* tetragonal La2ScIn (space group #139): ML-r2SCAN meta-GGA unscreened plasma frequency 2.97 eV
* tetragonal Rh2ZnSi (space group #123): ML-r2SCAN meta-GGA unscreened plasma frequency 5.30 eV
* Nb10Ga5C3N2 (space group R-3m): ML-r2SCAN meta-GGA unscreened plasma frequency 3.23 eV
* tetragonal Pd5BeTe (space group #123): ML-r2SCAN meta-GGA unscreened plasma frequency 3.27 eV
* rhombohedral NbAl6V2Pt24 (space group #160): ML-r2SCAN meta-GGA unscreened plasma frequency 2.51 eV
* tetragonal Ni12RhAu3 (space group #123): ML-r2SCAN meta-GGA unscreened plasma frequency 5.26 eV
* LiAg3Bi4O6 (space group P2/m): ML-r2SCAN+rVV10 unscreened plasma frequency 2.93 eV
* rhombohedral Mg2ZrNi9 (space group #166): ML-r2SCAN meta-GGA unscreened plasma frequency 3.32 eV
* tetragonal RhMnCo4 (space group #123): ML-r2SCAN meta-GGA unscreened plasma frequency 5.75 eV
* CuCdCr4Te8 (space group F-43m): ML-r2SCAN meta-GGA unscreened plasma frequency 1.93 eV
* orthorhombic Sc6C4P (space group #63): ML-r2SCAN meta-GGA unscreened plasma frequency 1.89 eV
* Hf4Ta2Ge3B6C4 (space group P31m): ML-r2SCAN meta-GGA unscreened plasma frequency 4.33 eV
* monoclinic La4CSe3 (space group #13): ML-r2SCAN+rVV10 unscreened plasma frequency 2.92 eV
* orthorhombic Mg5Pd2Pt (space group #55): ML-r2SCAN meta-GGA unscreened plasma frequency 5.33 eV
* In3Sb6Se7S2 (space group Pmma): ML-r2SCAN meta-GGA unscreened plasma frequency 2.31 eV
* monoclinic Ba13Sn3O6F3 (space group #6): ML-r2SCAN meta-GGA unscreened plasma frequency 1.04 eV
* cubic Ti6AgAu (space group #200): ML-r2SCAN meta-GGA unscreened plasma frequency 2.42 eV
* orthorhombic ZrP3 (space group #44): ML-r2SCAN meta-GGA unscreened plasma frequency 2.84 eV
* orthorhombic Mg2AgZn3 (space group #69): ML-r2SCAN meta-GGA unscreened plasma frequency 7.11 eV
* monoclinic Ba12Ca2Mg3In12 (space group #8): ML-r2SCAN meta-GGA unscreened plasma frequency 1.42 eV
* monoclinic UNb5C4 (space group #12): ML-r2SCAN meta-GGA unscreened plasma frequency 2.40 eV
* orthorhombic Ti18In2Co15Au (space group #71): ML-r2SCAN meta-GGA unscreened plasma frequency 2.37 eV
* orthorhombic Y3Zn3Fe (space group #44): ML-r2SCAN meta-GGA unscreened plasma frequency 2.44 eV
* LaIr2Ga2 (space group I4/mmm): ML-r2SCAN meta-GGA unscreened plasma frequency 4.63 eV
* CaAg4Au2Al (space group R-3m): ML-r2SCAN meta-GGA unscreened plasma frequency 5.94 eV
* tetragonal Y4IrPd3 (space group #123): ML-r2SCAN meta-GGA unscreened plasma frequency 5.45 eV
* orthorhombic Y2In5Co2Cu2 (space group #46): ML-r2SCAN meta-GGA unscreened plasma frequency 2.43 eV
* orthorhombic SrLu12As4RhN4 (space group #38): ML-r2SCAN meta-GGA ħω_p (r²SCAN) 2.27 eV
* tetragonal Mo2Ru5FeSi2 (space group #127): ML-r2SCAN meta-GGA unscreened plasma frequency 2.71 eV
* orthorhombic SrIr5P3 (space group #63): ML-r2SCAN meta-GGA unscreened plasma frequency 2.39 eV
* tetragonal Ag5C3 (space group #140): ML-r2SCAN, from the Fermi surface ⟨ωp⟩ 4.12 eV
* tetragonal TiRu5 (space group #123): ML-r2SCAN meta-GGA ħω_p (r²SCAN) 6.19 eV